Estimates for ideal, clean interfaces

SiGe (110) covered by ZnAl2O4 (100) / ML-predicted r²SCAN+rVV10 / work of separation: 2.26 J m-2
SrAl4O7 (100) covered by MoC (10-10) / ML-predicted r²SCAN+rVV10 (remark: this method failed a lab check: work of separation) / work of separation: 0.64 J m-2
BiInO3 (110) covered by Ni2B (101) / ML-predicted r²SCAN+rVV10 (remark: this method failed a lab check: work of separation) / work of separation: 1.27 J m-2
MoSi2 (101) covered by Re (10-10) / ML-predicted r²SCAN+rVV10 / work of separation: 4.38 J m-2
LiZnP (110) covered by Hf (10-11) / ML-predicted r²SCAN+rVV10 (remark: this method failed a lab check: work of separation) / work of separation: 2.35 J m-2
R-3c Ga2O3(01-12) on P63/mmc BaAgSb(10-10) / ML-predicted r²SCAN+rVV10 / work of separation: 0.89 J m-2
VNi3 (001) covered by PdGa (100) / ML-predicted r²SCAN+rVV10 / work of separation: 3.74 J m-2
P6422 TaSi2(10-11) on R-3m NaInSe2(10-11) / ML-predicted r²SCAN+rVV10 (remark: this method failed a lab check: work of separation) / work of separation: 0.99 J m-2
IrO2 (100) covered by Rh (100) / ML-predicted r²SCAN+rVV10 / work of separation: 3.35 J m-2
Bi (01-12) covered by Cu (111) / ML-predicted r²SCAN+rVV10 / work of separation: 1.74 J m-2
KNO3 (11-20) covered by TbAs (100) / ML-predicted r²SCAN+rVV10 (remark: this method failed a lab check: work of separation) / work of separation: 0.7 J m-2
P63/mmc Lu(10-11) on I41/amd HfSiO4(100) / ML-predicted r²SCAN+rVV10 (remark: this method failed a lab check: work of separation) / work of separation: 1.9 J m-2